Estimated by a model fitted to DFT

With ML-predicted HSE06 hybrid DFT, we obtain for iron on the zirconium site paired with titanium on the zirconium site (FeZr–TiZr) in m-O₂Zr a binding energy for Fe(Zr)⁺¹ + Ti(Zr)⁰ ⇌ (Fe(Zr)-Ti(Zr))⁺¹ (positive if bound) of 0.1 eV.
With ML-predicted HSE06 hybrid DFT, we obtain for scandium on the hafnium site paired with cobalt at an interstitial site (Sc(Hf)–Coᵢ) in m-HfO₂ a binding energy for Sc(Hf)⁻¹ + Coᵢ⁺¹ ⇌ (Sc(Hf)-Coᵢ)⁰ (positive if bound) of 0.48 eV.
With estimated HSE06 hybrid DFT, we obtain for a complex of a B atom occupying a Zn lattice site and a Re atom occupying an In lattice site in InGaZnO4 (P2/m) (an ordered alloy) a binding energy for B(Zn)⁺¹ + Re(In)⁰ ⇌ (B(Zn)-Re(In))⁺¹ (positive if bound) of 0.15 eV.
Calculations on magnesium on the aluminum site paired with potassium at an interstitial site (Mg(Al)–Kᵢ) in theta-Al₂O₃ (#12) with ML-predicted HSE06 hybrid DFT yield a binding energy for neutral defects (positive if bound) of 6.79 eV.
Calculations on silver on the gallium site paired with a native oxygen interstitial (Ag(Ga)–Oᵢ) in monoclinic Ga₂O₃ with ML-HSE06 hybrid DFT yield a binding energy for Ag(Ga)⁻² + Oᵢ⁻² ⇌ (Ag(Ga)-Oᵢ)⁻⁴ (positive if bound) of -0.8 eV.
With ML-HSE06 hybrid DFT, we obtain for hafnium on the silicon site paired with tin on the silicon site (HfSi–SnSi) in beta-N₄Si₃ a binding energy for EF at midgap (positive if bound) of -0.1 eV.
With ML-predicted HSE06 hybrid DFT, we obtain for K on Sn's site next to Re on Sn's site in alpha-SnO (P4/nmm) a binding energy for EF at midgap (positive if bound) of 0.65 eV.
Calculations on aluminum on the titanium site paired with chlorine at an interstitial site (Al(Ti)–Clᵢ) in rutile (O₂Ti) with estimated HSE06 hybrid DFT yield a binding energy for neutral defects (positive if bound) of 2.11 eV.
Calculations on potassium at an interstitial site paired with a native oxygen interstitial (Kᵢ–Oᵢ) in cubic O₃Y₂ (#206) with ML-predicted HSE06 hybrid DFT yield a binding energy for Kᵢ⁺¹ + Oᵢ⁰ ⇌ (Kᵢ-Oᵢ)⁺¹ (positive if bound) of 0.16 eV.
With ML-predicted HSE06 hybrid DFT, we obtain for manganese on the tin site paired with nitrogen at an interstitial site (Mn(Sn)–Nᵢ) in tetragonal rutile O₂Sn a binding energy for Mn(Sn)⁺¹ + Nᵢ⁺² ⇌ (Mn(Sn)-Nᵢ)⁺³ (positive if bound) of 0.06 eV.
Calculations on interstitial Ni next to interstitial O in zinc-blende GaAs (F-43m) with ML-estimated HSE06 hybrid DFT yield a binding energy for neutral defects (positive if bound) of 0.33 eV.
Calculations on arsenic on the nitrogen site paired with strontium on the aluminum site (AsN–SrAl) in wurtzite AlN (#186) with ML-estimated HSE06 hybrid DFT yield a binding energy for EF at midgap (positive if bound) of -0.14 eV.